amorphous Al80B20 oxynitride with 16% N by ML-r2SCAN+rVV10 (remark: a learned potential made the glass) -> formation energy per atom -2.75 eV/atom
amorphous P–K–Si–O (22 at.% P, 5.5 at.% K, 4.9 at.% Si and 67.6 at.% O) by ML-r2SCAN+rVV10 (remark: a learned potential made the glass) -> formation energy per atom -2.42 eV/atom
amorphous Si61Co24Zr15 oxynitride with 66% N by ML-r2SCAN+rVV10 (remark: a learned potential made the glass) -> formation energy per atom -1.60 eV/atom
amorphous Zr–K–La–O (28.5 at.% Zr, 4.3 at.% K, 3.2 at.% La and 64 at.% O) by ML-r2SCAN+rVV10 (remark: a learned potential made the glass) -> formation energy per atom -3.60 eV/atom
amorphous Hf–Al–O–N (21.8 at.% Hf, 17.8 at.% Al, 40.5 at.% O and 19.9 at.% N) by ML-r2SCAN+rVV10 (remark: a learned potential made the glass) -> formation energy per atom -2.81 eV/atom
amorphous Si27Ge11Te62 by ML-r2SCAN+rVV10 (remark: a learned potential made the glass) -> formation energy per atom 0.04 eV/atom
amorphous GeSbSe (atomic ratio Ge:Sb:Se = 50:24:26) by ML-r2SCAN+rVV10 (remark: a learned potential made the glass) -> formation energy per atom 0.03 eV/atom
amorphous NiSi (atomic ratio Ni:Si = 72:28) by ML-DFT-r2SCAN (remark: a learned potential made the glass) -> formation energy per atom -0.36 eV/atom
amorphous Hf–Te–O–N (35 at.% Hf, 2.6 at.% Te, 36.8 at.% O and 25.6 at.% N) by ML-r2SCAN+rVV10 (remark: a learned potential made the glass) -> formation energy per atom -2.76 eV/atom
amorphous GeSiTeS (atomic ratio Ge:Si:Te:S = 16:17:53:14) by ML-r2SCAN+rVV10 (remark: a learned potential made the glass) -> formation energy per atom -0.08 eV/atom
amorphous BiGeS (atomic ratio Bi:Ge:S = 60:19:21) by ML-r2SCAN+rVV10 (remark: a learned potential made the glass) -> formation energy per atom -0.04 eV/atom
amorphous Ta–Al–Si–P–O (18.5 at.% Ta, 5.9 at.% Al, 4 at.% Si, 2.5 at.% P and 69.2 at.% O) by ML-r2SCAN+rVV10 (remark: a learned potential made the glass) -> formation energy per atom -2.99 eV/atom
amorphous WNiBP (atomic ratio W:Ni:B:P = 38:21:15:26) by ML-DFT-r2SCAN (remark: a learned potential made the glass) -> formation energy per atom -0.08 eV/atom
amorphous NiFeTa (atomic ratio Ni:Fe:Ta = 49:36:15) by ML-DFT-r2SCAN (remark: a learned potential made the glass) -> formation energy per atom 0.01 eV/atom
amorphous Ta–Ga–O (23.5 at.% Ta, 7 at.% Ga and 69.4 at.% O) by ML-r2SCAN+rVV10 (remark: a learned potential made the glass) -> formation energy per atom -2.84 eV/atom
amorphous In–Si–O (35.3 at.% In, 3.9 at.% Si and 60.8 at.% O) by ML-r2SCAN+rVV10 (remark: a learned potential made the glass) -> formation energy per atom -1.92 eV/atom